Predictions of a model fitted to DFT for real and hypothetical materials (not simulated directly).

[ML-DFT-r2SCAN] ordered CdSn0.5Si0.5P2 (I-4), at 300 K: isotopically pure lattice thermal conductivity = 13 W/mK
[ML-DFT-r2SCAN] BaAu2GeSe3S (P1): r2SCAN-BTE orientationally averaged lattice thermal conductivity at 300 K in the isotopically pure limit = 0.8 W/mK
[ML-r2SCAN+U] YbV(AsO4)2 (P1), at 300 K: isotopically pure lattice thermal conductivity = 2.9 W/mK
[ML-r2SCAN+rVV10] ordered In0.25Ga0.75Te (P2_1/m), temperature: 300: r2SCAN-BTE orientationally averaged lattice thermal conductivity at 300 K in the isotopically pure limit = 4 W/mK
[ML-DFT-r2SCAN] BaMgIn8S14 (I4mm), temperature: 300: r2SCAN-BTE orientationally averaged lattice thermal conductivity at 300 K in the isotopically pure limit = 0.7 W/mK
[ML-DFT-r2SCAN] CsRbHfO3 (P2_1/m), at 300 K: isotopically pure lattice thermal conductivity = 1.6 W/mK
[ML-r2SCAN+rVV10] Ra3TeO2 (P21/c), temperature: 300: r2SCAN-BTE orientationally averaged lattice thermal conductivity at 300 K in the isotopically pure limit = 0.9 W/mK
[ML-DFT-r2SCAN] SrScO(BO3) (P2_1/c), temperature: 300: r2SCAN-BTE orientationally averaged lattice thermal conductivity at 300 K in the isotopically pure limit = 2.1 W/mK